* InAlP (In content 68.75%)/In₀.₁₂₅Al₀.₆₈₇₅Ga₀.₁₈₇₅As₀.₆₂₅Sb₀.₃₇₅ heterojunction, (001) orientation, at the in-plane lattice constant of In₀.₇₅Ga₀.₂₅As: ML-HSE06+SOC (remark: this method failed a lab check) valence band offset ΔEv (positive if lower in In₀.₁₂₅Al₀.₆₈₇₅Ga₀.₁₈₇₅As₀.₆₂₅Sb₀.₃₇₅) -0.47 eV
* AlGaN (Al content 18.75%)/In₀.₁₈₇₅Al₀.₂₅Ga₀.₅₆₂₅N heterojunction, (0001) orientation, at the in-plane lattice constant of ZnO: ML-HSE06+SOC (remark: this method failed a lab check) valence band offset ΔEv (positive if lower in In₀.₁₈₇₅Al₀.₂₅Ga₀.₅₆₂₅N) -0.07 eV
* InGaAs (In content 43.75%)/GaP heterojunction, (110) orientation, at the in-plane lattice constant of In₀.₃₁₂₅Al₀.₆₈₇₅As: ML-HSE06+SOC (remark: this method failed a lab check) valence band offset ΔEv (positive if lower in GaP) 0.26 eV
* InGaAs (In content 31.25%)/In₀.₈₇₅Al₀.₁₂₅As₀.₈₇₅P₀.₁₂₅ heterojunction, (001) orientation, at the in-plane lattice constant of Al₀.₃₇₅Ga₀.₆₂₅P: ML-HSE06+SOC (remark: this method failed a lab check) valence band offset ΔEv (positive if lower in In₀.₈₇₅Al₀.₁₂₅As₀.₈₇₅P₀.₁₂₅) -0.02 eV
* In0.0625Ga0.9375As0.625P0.375/Al0.5625Ga0.4375As on GaAs(001): ML-HSE06+SOC (remark: this method failed a lab check) valence band offset ΔEv (positive if lower in Al₀.₅₆₂₅Ga₀.₄₃₇₅As) 0.20 eV
* InAlAs (In content 50%)/InGaAs (In content 31.25%) heterojunction, (001) orientation, at the in-plane lattice constant of InP: ML-HSE06+SOC (remark: this method failed a lab check) valence band offset ΔEv (positive if lower in In₀.₃₁₂₅Ga₀.₆₈₇₅As) -0.35 eV
* In₀.₁₈₇₅Ga₀.₈₁₂₅P₀.₅Sb₀.₅/InAlAs (In content 18.75%) heterojunction, (001) orientation, at the in-plane lattice constant of GaAs: ML-HSE06+SOC (remark: this method failed a lab check) valence band offset ΔEv (positive if lower in In₀.₁₈₇₅Al₀.₈₁₂₅As) 0.89 eV
* CdS/InAlAs (In content 68.75%) heterojunction, (001) orientation, at the in-plane lattice constant of In₀.₂₅Al₀.₇₅P: ML-HSE06+SOC (remark: this method failed a lab check) valence band offset ΔEv (positive if lower in In₀.₆₈₇₅Al₀.₃₁₂₅As) -1.44 eV